These calculated values have been blurred a little, so none is exact

compound	space group	case	method	remark	result
monoclinic HfO2	P2_1/c, No. 14	pair made of a Lu dopant on a Hf site and a C dopant on an O site	approximate HSE06	the host may rearrange around C_O–Lu_Hf(+5); C_O–Lu_Hf(+5) may not be converged	charge-state transition level (+5/+3) under the CBM 3.39 eV
w-AlN	-	pair made of an Al vacancy and a Si dopant on an Al site	approximate HSE06	-	charge-state transition level (+1/0) referenced to the VBM 1.33 eV
Al2O3	R-3c	Sn migration by the interstitial mechanism, corundum, charge 0	approximate r²SCAN	In r2SCAN a form with the displaced host atom further from the guest, or the host further rearranged, lies up to 0.4 eV below the lowest compact form	E_mig for 3D diffusion 2.51 eV
h-BN	P6_3/mmc, No. 194	pair made of an O dopant on a N site and an O dopant on a N site	approximate HSE06	-	charge-state transition level (+1/0) referenced to the VBM 3.55 eV
hexagonal GaN	-	pair made of a C dopant on a N site and a B dopant on a Ga site	approximate HSE06	-	Eb for Fermi energy at mid-gap (positive if bound) -0.27 eV
SiO2	P3_221, No. 154	O-vacancy-assisted migration of O-site F, α-quartz, charge state +1	approximate HSE06	r2SCAN's barrier changed by +0.31 eV from the smaller supercell to the larger, so it may not be converged in the cell's size; The r2SCAN search in 72 sites also met a path whose top is at only about 4.1 eV; At the highest saddle the closed shell isn't the lowest electronic state	E_mig for 3D diffusion 4.86 eV
4H-SiC	P63mc	Be on Si's site next to Sc on Si's site	approximate HSE06	Be_Si–Sc_Si can rearrange into a lower defect	Eb for (Be(Si)–Sc(Si)) (q = 0) formed from Be(Si) (q = 0) + Sc(Si) (q = 0) (positive if bound) 1.35 eV
monoclinic ZrO2	-	pair made of a Ge dopant on a Zr site and a Ga dopant on a Zr site	approximate HSE06	the host may rearrange around Ga_Zr–Ge_Zr(+2); the host may rearrange around Ga_Zr(+1)	Eb for (Ga(Zr)–Ge(Zr)) (q = +2) formed from Ga(Zr) (q = +1) + Ge(Zr) (q = +1) (positive if bound) 0.26 eV
β-Si3N4	P63/m	C on N's site next to Si on N's site	approximate HSE06	the host may rearrange around C_N–Si_N(+2)	Eb for (C(N)–Si(N)) (q = +2) formed from C(N) (q = +1) + Si(N) (q = +1) (positive if bound) 1.1 eV